# A fitted model's guesses for real and hypothetical materials (not calculations)

Al5 La3 O12 (Ia-3d, no. 230), 300 K; ML-r2SCAN meta-GGA; isotopically pure lattice thermal conductivity 8 W/(m K)
Mn3 Sb2 Ti2 (R3m, no. 160); ML-r2SCAN meta-GGA; shear modulus 44 GPa
Ba2 Bi1 Co1 O5(312) surface (Ima2, no. 46), from the bulk band edges; ML-HSE06 hybrid DFT; ionization potential 4.6 eV
Ba1 H4 Mg1 (Cmcm, no. 63); ML-HSE06 hybrid DFT; predicted band gap 3.1 eV
Y6In2N (Fm-3m), (110) surface; ML-r2SCAN meta-GGA; work function 3.2 eV
LaOF (P4/nmm), Ca on La's site; ML-HSE06 hybrid DFT (remark: further charges may be stable); transition level above valence band (0/-1) 0.7 eV
amorphous SiO2/HfO2 with an oxide layer of 50% W and 50% Sc, at 3.6×10¹⁴ cations/cm²; ML-r2SCAN meta-GGA (remark: a learned potential made the glass; this method failed a lab check; the HfO2 is largely crystalline); threshold shift -0.13 V
Tb2ScTa3O12 (P21), N on O's site; ML-r2SCAN with HSE06 band edges (remark: further charges may be stable; 4f levels left out); transition level above valence band (+1/0) 1.9 eV
Fm-3m NbN(100) on F-43m ZnTe(100), fit 2; ML-r2SCAN+rVV10 (remark: this method failed a lab check); work of separation 0.9 J/m²
ReC2H (P63mc); ML-r2SCAN+rVV10; shear modulus 115 GPa
AlP0.0625As0.9375/Ge, coherently strained to (001)-oriented GaAs; ML-HSE06 + SOC (remark: this method failed a lab check); hole barrier from the first layer into the second -1.3 eV
Sc1 Si1 Zn1 (P6_3/mmc, no. 194); ML-r2SCAN meta-GGA; predicted band gap 0.0 eV